crystal & theory & free energy change per solute atom on segregation from the bulk to grain boundaries [eV] \\
\hline
Ge solute in hcp Co at 650 K & ML-r²SCAN & -0.28 \\
Sr solute in Mo at 850 K & ML-r²SCAN & -2.21 \\
Br in Ru at 600 K & ML-r²SCAN & -1.58 \\
Cl solute in Al at 700 K & ML-r²SCAN & -1.40 \\
Co in Ru at 800 K & ML-r²SCAN & -0.33 \\
Zn in Au at 900 K & ML-r²SCAN & -0.19 \\
Ba solute in Ti at 850 K & ML-r²SCAN & -0.58 \\
In solute in Al at 850 K & ML-r²SCAN & -0.49 \\